Surrogate-model predictions

With estimated r²SCAN+rVV10, we obtain for a film of HfSi (210) on GdScO3 (110) (remark: this method failed a lab check: work of separation) a work of separation of 1.7 J/m².

Calculations on a film of Ta (100) on LaSeF (10-10) with estimated r²SCAN+rVV10 (remark: this method failed a lab check: work of separation) yield a work of separation of 0.9 J/m².

Calculations on a film of Cr (100) on MoC (11-20) with estimated r²SCAN+rVV10 yield a work of separation of 4.2 J/m².

With estimated r²SCAN+rVV10, we obtain for a film of Bi (0001) on Ta (110) a work of separation of 1.5 J/m².

Calculations on In(101) on SiO2(100) (rutile structure) with estimated r²SCAN+rVV10 (remark: this method failed a lab check: a work of adhesion's change between two substrates) yield a work of separation of 0.3 J/m².

Calculations on P6222 TaGe2(0001) on I41/a HfGeO4(103) with estimated r²SCAN+rVV10 (remark: this method failed a lab check: work of separation) yield a work of separation of 1.8 J/m².

With estimated r²SCAN+rVV10, we obtain for Fd-3m ScNi2(111) on F-43m GaAs(111)A (remark: this method failed a lab check: work of separation) a work of separation of 2.7 J/m².

With estimated r²SCAN+rVV10, we obtain for a film of Ni3Si (100) on BaWO4 (001) (remark: this method failed a lab check: work of separation) a work of separation of 1.1 J/m².

With estimated r²SCAN+rVV10, we obtain for a Ca (111) coating on layered boron nitride-structured BN (0001) (remark: this method failed its lab check) a work of separation of 0.2 J/m².

Calculations on Cmcm NbB(001) on I41/amd TaBO4(110) with estimated r²SCAN+rVV10 (remark: this method failed a lab check: work of separation) yield a work of separation of 1.8 J/m².

Calculations on P4/nmm PaAs2(001) on Fd-3m Si(100) with estimated r²SCAN+rVV10 (remark: this method failed a lab check: work of separation) yield a work of separation of 1.8 J/m².

Calculations on a Ti (0001) coating on polar orthorhombic hafnia-structured ZrO2 (100) with estimated r²SCAN+rVV10 (remark: this method failed a lab check: a work of adhesion's change between two substrates) yield a work of separation of 3.2 J/m².

Calculations on Fm-3m Pt(111) on Fm-3m Rh2P(110) with estimated r²SCAN+rVV10 yield a work of separation of 3.4 J/m².

Calculations on a film of β-Co (110) on Cu6Sn5 (100) with estimated r²SCAN+rVV10 yield a work of separation of 3.1 J/m².

Calculations on a film of InTe (111) on GaP (111)A with estimated r²SCAN+rVV10 (remark: this method failed a lab check: work of separation) yield a work of separation of 1.2 J/m².

With estimated r²SCAN+rVV10, we obtain for a TiN (001) coating on LaAlO3 (10−14) (remark: this method failed a lab check: a work of adhesion's change between two substrates) a work of separation of 1.3 J/m².